Estimates for ideal, clean interfaces

According to ML-predicted r2SCAN+rVV10, Zr₅Ge₃(101̄0) [P6₃/mcm] covered by ScPt(110) [Pm3̄m] has an ideal work of separation of 3.2 J/m2. According to ML-predicted r2SCAN+rVV10, Y-terminated YB₂(112̄1) (aluminium diboride type) covered by Rh(111) (remark: this method has passed no lab check, and failed one on pairs that react) has an ideal work of separation of 3.52 J/m2. At the ML-predicted r2SCAN+rVV10 level, PdGa(100) [P2₁3] covered by TiRu(100) [Pm3̄m] shows an ideal work of separation of 3.39 J/m2. According to ML-predicted r2SCAN+rVV10, MoSe₂(0001) [P6₃/mmc] covered by LaInO₃(110) [Pnma] has an ideal work of separation of 0.36 J/m2.